Compound & Space group & Case & Theory & Energy to exchange two nearby atoms [eV] \\
\hline
TiBi3O7 & #2 & Bi–Ti antisite pair, charge: 0 & ML-r2SCAN & 0.80 \\
spinel Sc2ZnSe4 & - & Zn–Sc antisite pair, charge: 0 & ML-r2SCAN & 1.72 \\
Zn2As4Se3S6 & #1 & S–Se antisite pair, charge: 0 & ML-r2SCAN+rVV10 & -0.05 \\
magnesium sulfide & #194 & Mg–S antisite pair, charge: 0 & ML-r2SCAN & 9.92 \\
Ru5CaCd4 & #123 & Ca–Cd antisite pair, charge: 0 & ML-r2SCAN & 0.58 \\
MnCrGe & #189 & Mn–Cr antisite pair, charge: 0 & ML-r2SCAN & 0.33 \\
Ti5Ga2 & #194 & Ti–Ga antisite pair, charge: 0 & ML-r2SCAN & 1.44 \\
Mn2YBaO5 & #129 & Mn–Y antisite pair, charge: 0 & ML-r2SCAN+U & 2.16 \\
GaMn6O8 & #225 & Mn–Ga antisite pair, charge: 0 & ML-r2SCAN & 1.08 \\
ErGaS3 & C2/c & Ga and Er on each other's sites, charge: 0 & ML-r2SCAN & 1.89 \\
Zr5BeNi2Sn3Pt10 & Im-3m & Be and Sn on each other's sites, charge: 0 & ML-r2SCAN & 1.10 \\
PtYGe2 & #71 & Ge–Pt antisite pair, charge: 0 & ML-r2SCAN & 1.57 \\
cadmium orthovanadate & #14 & Cd–V antisite pair, charge: 0 & ML-r2SCAN & 4.14 \\
Cr4SnCuTe8 & #216 & Sn–Cu antisite pair, charge: 0 & ML-r2SCAN+rVV10 & 1.16 \\
Ca3Si2N2 & P21/m & Ca and Si on each other's sites, charge: 0 & ML-r2SCAN & 3.64 \\
BeFe2YSi & #107 & Y–Fe antisite pair, charge: 0 & ML-r2SCAN & 3.34 \\
Cu3AsO4F3 & #146 & F–O antisite pair, charge: 0 & ML-r2SCAN & 1.17 \\
W3VC4 & #194 & C–V antisite pair, charge: 0 & ML-r2SCAN & 11.07 \\
OsSrO3 & #62 & Os–Sr antisite pair, charge: 0 & ML-r2SCAN & 5.01 \\
PdTi & P213 & Ti and Pd on each other's sites, charge: 0 & ML-r2SCAN & 1.20 \\
BaY2S4 & Pnma & Ba and Y on each other's sites, charge: 0 & ML-r2SCAN & 2.21 \\
Os3Tb2Si5 & #128 & Si–Os antisite pair, charge: 0 & ML-r2SCAN & 2.49 \\
Au3Ni2Sc3 & #63 & Ni–Au antisite pair, charge: 0 & ML-r2SCAN & 0.17 \\
Al7BiGd8O24 & #2 & Bi–Al antisite pair, charge: 0 & ML-r2SCAN & 3.24 \\